Estimated by a model fitted to DFT

monoclinic HfO2, complex of Cu on the Hf site and substitutional Mg on the Hf sublattice; ML-predicted HSE06; neutral complex dissociation energy 1.1 eV
wurtzite GaN, single Zn atom replacing Ga with a single Ba atom replacing Ga as its nearest neighbour; ML-estimated HSE06; binding energy in the neutral charge state 1.11 eV
monoclinic ZrO2, tantalum in place of one zirconium atom beside tantalum substituting for zirconium; estimated HSE06; energy gain upon Ta_Zr(+1) + Ta_Zr(+1) → Ta_Zr–Ta_Zr(+2) -0.11 eV
Hf0.5Zr0.5O2 in hafnia's polar orthorhombic form, with Hf and Zr in alternate (001) planes, C_O-Li_i complex; ML-predicted HSE06; binding energy, neutral complex from neutral partners 2.67 eV
diamond (C), one O atom in place of a host C atom immediately neighbouring the Cu_i defect; ML-estimated HSE06; binding energy with the Fermi level at the conduction band's bottom 3.46 eV
silicon, C occupying one Si site and one Ag atom in place of a host Si atom on neighbouring sites; estimated HSE06; binding energy at E_F = the conduction band's bottom 0.89 eV
zinc-blende GaP, phosphorus vacancy beside substitutional tungsten on the gallium sublattice; surrogate HSE06; reaction energy gain for W_Ga(+1) + v_P(0) → W_Ga–v_P(+1) 1.5 eV
zinc-blende GaAs, H_i interstitial beside cadmium in place of one gallium atom; ML-HSE06; fixed-charge binding energy for Cd_Ga(-1) + H_i(+1) → Cd_Ga–H_i(0) 0.71 eV
wurtzite AlN in P63mc, complex of an Y_Al substitution and an Al atom at an interstitial site; estimated HSE06; fixed-charge binding energy for Y_Al(0) + Al_i(+1) → Y_Al–Al_i(+1) 0.51 eV